Surrogate-model predictions

B4 ZnO, nearest-neighbour pair of K occupying one Zn site and the Ga_Zn substitutional defect
functional: ML-HSE06
complex binding energy, Ga_Zn(+1) + K_Zn(-1) → Ga_Zn–K_Zn(0): 0.57 eV

monoclinic HfO2 (P21/c), Ta-on-Hf substitution paired with a single Mo atom replacing Hf at nearest-neighbour distance
functional: ML-HSE06
binding energy (Fermi level at the host's own trapped hole's level): -0.33 eV

β-Ga2O3, Li on Ga's site next to Nb on Ga's site
functional: ML-estimated HSE06
binding energy for Li_Ga(-2) + Nb_Ga(+2) → Li_Ga–Nb_Ga(0): 2.11 eV

α-quartz SiO2, Fe at a Si site next to Zn in place of one Si atom
functional: ML-predicted HSE06
binding energy of the -1 complex: 1.09 eV

3C-SiC, Cl_C-S_C complex
functional: ML-HSE06
neutral-state association energy: 0 eV

α-Al2O3 (R-3c), Zn-on-Al substitution directly beside interstitial Mn
functional: ML-predicted HSE06
neutral binding energy: 5.2 eV

bixbyite In2O3, Si_In substitutional defect next to Ca at a site normally held by In
functional: ML-estimated HSE06
pair binding energy (Ca_In(+1) + Si_In(+1) → Ca_In–Si_In(+2)): 0.77 eV

β-Si3N4, hafnium replacing a silicon atom paired with sulfur in place of one nitrogen atom
functional: ML-HSE06
complex binding energy for total charge -2: 0.69 eV

wurtzite AlN, Si on Al's site next to interstitial K
functional: ML-HSE06
binding energy (positive if they attract) (Si_Al(+1) + K_i(-1) → Si_Al–K_i(0)): 1.45 eV

zinc-blende ZnSe (F-43m), Co_i-Ni_i pair
functional: ML-estimated HSE06
binding energy (positive if they attract) (Fermi level at mid-gap): 0.21 eV

hafnon (HfSiO4), Mn_Si-Ti_Si pair
functional: ML-HSE06
binding energy (Fermi level at the conduction band's bottom): -1.22 eV

diamond cubic Si (Fd-3m), interstitial Cl next to interstitial vanadium (V, which isn't a vacancy)
functional: estimated HSE06
complex binding energy for (Cl_i-vanadium_i)^{+1} formed from Cl_i^{+1} + vanadium_i^{0} (energy cost of separating the pair): 1.07 eV